Surrogate-model predictions for known or invented materials (not first-principles results).

Ca8V5Fe5P6O42 in P1, no. 1; ML-r2SCAN+U shifted to the HSE06 gap; α at 589 nm (direct transitions only): 0.1 per μm
HgZnSn2Sb4 in I-4; ML-DFT-r2SCAN; color coordinate L*: 71.6
Sr2FeB10 in Pbam; ML-DFT-r2SCAN; solar energy absorption of an opaque layer: 62.3 %
MnNi7 intermetallic in Fm-3m, no. 225; ML-DFT-r2SCAN; ε_2^inter(1 eV): 28.6
MnIn2Zr2S6 (manganese indium zirconium sulfide) in C2/m, no. 12, temperature: 300 K; ML-DFT-r2SCAN; lattice contribution to the thermal conductivity: 0.74 W/(m·K)
ScS7 in Fm-3m; ML-DFT-r2SCAN; color coordinate L*: 57.2
CaGd2O4 in Fd-3m; ML-DFT-r2SCAN; hydrostatic bulk modulus: 114 GPa
Tl3YbS3 (thallium ytterbium sulfide) in P21/m, no. 11; ML-r2SCAN+rVV10; ρ: 7.59 g/cm^3